Surrogate-model predictions

{"compound": "Ca(001) on Ti-ended Ti2AlC(0001) (211 MAX structure)", "method": "ML-predicted r2SCAN+rVV10", "remark": "this method has passed no lab check, and failed one on pairs that react", "interfacial cleavage energy [J m⁻²]": 2.1}
{"compound": "tetragonal TiAl₃(112)/cubic KF(100)", "method": "ML-predicted r2SCAN+rVV10", "remark": "this method failed a lab check: work of separation", "work of separation (WoS) [J m⁻²]": 0.5}
{"compound": "orthorhombic BaAu₂P₄(001)/trigonal Cs₂PtC₂(10-10)", "method": "ML-predicted r2SCAN+rVV10", "work of separation (WoS) [J m⁻²]": 0.5}
{"compound": "monoclinic Ni₅Ge₃(100)/orthorhombic CaSO₄(100)", "method": "ML-predicted r2SCAN+rVV10", "remark": "this method failed a lab check: work of separation", "work of separation (WoS) [J m⁻²]": 0.6}
{"compound": "cubic KI(100)/tetragonal BaWO₄(001)", "method": "ML-predicted r2SCAN+rVV10", "work of separation (WoS) [J m⁻²]": 0.3}
{"compound": "monoclinic Ta₂Te₃(20-1)/cubic Mo(110)", "method": "ML-predicted r2SCAN+rVV10", "work of separation (WoS) [J m⁻²]": 1.7}
{"compound": "Pm-3m LuPd(110) on P-421m AgYTe2(100)", "method": "ML-predicted r2SCAN+rVV10", "remark": "this method failed a lab check: work of separation", "work of separation (WoS) [J m⁻²]": 1.4}
{"compound": "tetragonal Mo₂N(001)/cubic DyNiSb(110)", "method": "ML-predicted r2SCAN+rVV10", "remark": "this method failed a lab check: work of separation", "work of separation (WoS) [J m⁻²]": 2.6}
{"compound": "Pnnm Zr2Se(100) on I4/mmm Ba2HfS4(110)", "method": "ML-predicted r2SCAN+rVV10", "remark": "this method failed a lab check: work of separation", "work of separation (WoS) [J m⁻²]": 0.9}
{"compound": "SiO₂(101) [P4₁2₁2]/rhombohedral NaNO₃(0001)", "method": "ML-predicted r2SCAN+rVV10", "work of separation (WoS) [J m⁻²]": 1.5}
{"compound": "rhombohedral CdCl₂(0001)/tetragonal Ag₂BaGeS₄(100)", "method": "ML-predicted r2SCAN+rVV10", "work of separation (WoS) [J m⁻²]": 0.2}
{"compound": "R3m InSe(0001) on R-3m TlErS2(0001)", "method": "ML-predicted r2SCAN+rVV10", "work of separation (WoS) [J m⁻²]": 0.2}
{"compound": "cubic LaRu₂(100)/rhombohedral CdCN₂(01-12)", "method": "ML-predicted r2SCAN+rVV10", "remark": "this method failed a lab check: work of separation", "work of separation (WoS) [J m⁻²]": 1.6}
{"compound": "P63/mmc Sr(0001) on P63/mmc SrCuAs(0001)", "method": "ML-predicted r2SCAN+rVV10", "remark": "this method failed a lab check: work of separation", "work of separation (WoS) [J m⁻²]": 1.1}
{"compound": "orthorhombic Cu₂GeTe₃(101)/cubic Cs₂ZrCl₆(111)", "method": "ML-predicted r2SCAN+rVV10", "remark": "this method failed a lab check: work of separation", "work of separation (WoS) [J m⁻²]": 0.3}
{"compound": "orthorhombic Y₄C₅(010)/hexagonal NbSi₂(10-10)", "method": "ML-predicted r2SCAN+rVV10", "work of separation (WoS) [J m⁻²]": 3.5}
{"compound": "cubic NdS(100)/tetragonal Hf₃Te₂(001)", "method": "ML-predicted r2SCAN+rVV10", "work of separation (WoS) [J m⁻²]": 0.5}
{"compound": "cubic ScPt(110)/orthorhombic LaScO₃(100)", "method": "ML-predicted r2SCAN+rVV10", "remark": "this method failed a lab check: work of separation", "work of separation (WoS) [J m⁻²]": 1.8}
{"compound": "P6222 NbGe2(0001) on P4/nmm AcOCl(001)", "method": "ML-predicted r2SCAN+rVV10", "remark": "this method failed a lab check: work of separation", "work of separation (WoS) [J m⁻²]": 0.8}
{"compound": "orthorhombic Ca₃Ti₂O₇(100)/orthorhombic P(010)", "method": "ML-predicted r2SCAN+rVV10", "work of separation (WoS) [J m⁻²]": 0.4}
{"compound": "I4/mcm Co2B(211) on P63/mmc Re(10-10)", "method": "ML-predicted r2SCAN+rVV10", "work of separation (WoS) [J m⁻²]": 5}
{"compound": "hexagonal NbN(10-10)/cubic YPd₃(111)", "method": "ML-predicted r2SCAN+rVV10", "work of separation (WoS) [J m⁻²]": 2.3}
{"compound": "tetragonal TaNi₂(001)/hexagonal LiO(0001)", "method": "ML-predicted r2SCAN+rVV10", "remark": "this method failed a lab check: work of separation", "work of separation (WoS) [J m⁻²]": 2.3}
{"compound": "Nb(110)/Pd₂Si(11−21) interface", "method": "ML-predicted r2SCAN+rVV10", "remark": "this method has passed no lab check, and failed one on pairs that react", "interfacial cleavage energy [J m⁻²]": 3.8}
{"compound": "rhombohedral PtTe(0001)/monoclinic As₂Te₃(100)", "method": "ML-predicted r2SCAN+rVV10", "remark": "this method failed a lab check: work of separation", "work of separation (WoS) [J m⁻²]": 0.3}
{"compound": "orthorhombic ScSi(010)/cubic LaRu₂(100)", "method": "ML-predicted r2SCAN+rVV10", "work of separation (WoS) [J m⁻²]": 2.9}
{"compound": "hexagonal Zn(0001)/cubic Mo₃Si(110)", "method": "ML-predicted r2SCAN+rVV10", "work of separation (WoS) [J m⁻²]": 4}
{"compound": "rhombohedral Bi₃Se₄(0001)/cubic Si(110)", "method": "ML-predicted r2SCAN+rVV10", "remark": "this method failed a lab check: work of separation", "work of separation (WoS) [J m⁻²]": 1.7}
{"compound": "tetragonal Pa(110)/orthorhombic RuGa₂(010)", "method": "ML-predicted r2SCAN+rVV10", "remark": "this method failed a lab check: work of separation", "work of separation (WoS) [J m⁻²]": 3.8}
{"compound": "hexagonal NbSe₂(0001)/hexagonal AlTi₄N₃(0001)", "method": "ML-predicted r2SCAN+rVV10", "work of separation (WoS) [J m⁻²]": 3.2}
{"compound": "In(101)/Y-terminated YB₂(0001) interface", "method": "ML-predicted r2SCAN+rVV10", "remark": "this method has passed no lab check, and failed one on pairs that react", "interfacial cleavage energy [J m⁻²]": 2.1}
{"compound": "orthorhombic PtGe(011)/hexagonal SrPd₅(10-10)", "method": "ML-predicted r2SCAN+rVV10", "work of separation (WoS) [J m⁻²]": 3.1}